Estimates, from a fitted model

# ML-estimated Debye θ [K]; ML-estimated enthalpy of formation from the elements [eV/at.]; ML-estimated thermal conductivity κ [W/(m K)]
Sc5Pt3 = 240, -1.07, 8.3
NiTa = 290, -0.26, 24.8
PdHg5 = 110, -0.12, 27.5
MgNi2Ga = 350, -0.37, 68
Rb6Na3As21ReP3 = 180, -0.32, 0.84
HoPt0.72Cd1.28 = 210, -0.77, 19.0
LuNb2Ga20 = 280, -0.23, 13.4
CoBa3Ge4 = 220, -0.61, 0.94
LaSr0.67Ba0.33NiO4 = 380, -2.69, 3.04
PPdIr = 290, -0.56, 19.5
CaNiTi = 290, -0.16, 11.8
MgNi3N = 340, -0.30, 15.9
P4/mmm CsBa(FeP)4 = 360, -0.69, 3.13
B18H15Al2 = 580, -0.13, 7.1
Lu3RuTa4 = 200, -0.16, 13.1
Ir7Ca3 = 260, -0.39, 12.5
CeB1.92Os2C0.08 = 300, -0.48, 8.7
LaRu3 = 200, -0.03, 9.5
EuHg13 = 95, -0.15, 9.8
KSbPt = 170, -0.51, 11.0
Im-3m Cr0.85Ru0.15 = 530, 0.06, 16.0
Rb2As4S7 = 180, -0.54, 1.11
YNbTiVZr = 230, -0.05, 11.9
Sr(SbS2)2 = 220, -0.88, 0.96
Ca0.15Yb0.85Os2 = 230, -0.21, 7.7
Si13Yb = 480, -0.08, 11.7
SnB2 = 510, 0.10, 60
CeP4Ni2 = 420, -0.85, 5.8
Ca2CuTe0.91W0.09O6 = 470, -2.19, 2.84
V1.95Ir1.05Ge = 370, -0.49, 11.6
MnPbZn2 = 180, 0.01, 13.9
Ta1.03Se1.7O0.3 = 190, -1.11, 2.69